## Y3Re6Si4Au2 (space group P4)
ML-r2SCAN results
plasma energy: 2.0 eV

## Cu2GeS3 (space group Imm2)
ML-r2SCAN results
plasma energy: 0.6 eV

## N5Pt3 (space group P4/mmm)
ML-r2SCAN results
plasma energy: 4.5 eV

## Sr4RhGe (space group C2/c)
ML-r2SCAN results
plasma energy: 1.9 eV

## BaPtP (space group P21/c)
ML-r2SCAN+rVV10 results
plasma energy: 1.0 eV

## Li2Hf5Ti5Pb2N10 (space group P42/mcm)
ML-r2SCAN results
plasma energy: 3.6 eV

## Ta5Ru3 (space group Cmmm)
ML-r2SCAN results
plasma energy: 4.2 eV

## GeHfPdPt (space group F-43m)
ML-r2SCAN results
plasma energy: 4.4 eV

## Ti5GaBr2 (space group I4/mcm)
ML-r2SCAN results
plasma energy: 2.1 eV

## Sr2Pt4ZnSi3 (space group P-4m2)
ML-r2SCAN results
plasma energy: 4.7 eV

## TiB (space group R-3m)
ML-r2SCAN results
intraband plasma energy at the r2SCAN level: 3.9 eV

## VCrInS (space group R-3)
ML-r2SCAN results
plasma energy: 2.0 eV

## La3Ga4 (space group R-3)
ML-r2SCAN results
plasma energy: 2.1 eV

## La2ZnRh4 (space group P-4m2)
ML-r2SCAN results
plasma energy: 2.8 eV

## Zr4C3N (space group Pm-3m)
ML-r2SCAN, from the Fermi surface results
average plasma frequency ωp: 4.7 eV

## Zr7Mn2As8 (space group Immm)
ML-r2SCAN results
plasma energy: 2.9 eV